These calculated values have been blurred a little, so none is exact

sinoite (Si2N2O), N_O–C_N by approximate HSE06 → transition level above valence band (-1/-2) 3.4 eV
monoclinic ZrO2 (P21/c), V_O defect by approximate HSE06 → transition level above valence band (+2/+1) 3.9 eV
cubic Sc2O3, Zr_Sc–Zr_Sc by approximate HSE06 → transition level above valence band (+2/0) 4.6 eV
alpha-Al2O3 (R-3c), Zn_Al–Ca_Al by approximate HSE06 (remark: the host may rearrange around Ca_Al–Zn_Al(+1)) → transition level above valence band (+1/0) 1.28 eV
Si, Cr_i–C_Si by approximate HSE06 → transition level above valence band (+1/0) 0.56 eV
rutile SnO2 (P42/mnm), Ga on Sn's site next to In on Sn's site by approximate HSE06 (remark: the host may rearrange around Ga_Sn–In_Sn(0)) → transition level above valence band (0/-1) 1.35 eV
cubic CaF2, V_F–Y_Ca by approximate HSE06 → transition level above valence band (+2/+1) 6.93 eV
romarchite (SnO), V_O–Y_Sn by approximate HSE06 (remark: Y_Sn–v_O(+3) has rearranged away from the named sites; Y_Sn–v_O(+1) has rearranged away from the named sites) → transition level above valence band (+3/+1) -0.18 eV
wurtzite GaN (P63mc), Al on Ga's site next to interstitial F by approximate HSE06 (remark: Al_Ga–F_i can rearrange into a lower defect) → transition level above valence band (+1/-1) 0.84 eV
molybdenite (MoS2) (P63/mmc), N_S defect by approximate HSE06 → transition level above valence band (0/-1) -0.25 eV
monoclinic HfO2, Sr_Hf–In_Hf by approximate HSE06 (remark: the host may rearrange around In_Hf–Sr_Hf(+2); the host may rearrange around In_Hf–Sr_Hf(0)) → transition level above valence band (+2/0) 0.53 eV
ZrSiO4 (I41/amd), Y_Zr–La_Zr by approximate HSE06 → transition level above valence band (0/-1) 0.18 eV
MgO (Fm-3m), F on O's site next to Ti on Mg's site by approximate HSE06 → transition level above valence band (+3/+2) 2.05 eV
InGaZnO4 (P2/m), V_In–Hf_In, ordered mixed crystal by approximate HSE06 (remark: Hf_In–v_In can rearrange into a lower defect) → transition level above valence band (-1/-2) 1.43 eV
zinc-blende SiGe (F-43m), As on Si's site next to P on Si's site, an ordered alloy by approximate HSE06 (remark: As_Si–P_Si(+1) can rearrange into a lower defect; As_Si–P_Si can rearrange into a lower defect) → transition level above valence band (+2/+1) 0.75 eV
α-BeO, V_Be–Li_Be by approximate HSE06 (remark: Li_Be–v_Be can rearrange into a lower defect) → transition level above valence band (-1/-2) 1.59 eV
AlN, V_Al–Mg_Al by approximate HSE06 (remark: Mg_Al–v_Al(-4) may not be converged; Mg_Al–v_Al can rearrange into a lower defect) → transition level above valence band (-3/-4) 3.39 eV